# Surrogate-model predictions for real and hypothetical materials

With ML-r2SCAN+rVV10, we obtain for Pt4CoIr (P4/mmm) a bulk modulus of 283 GPa.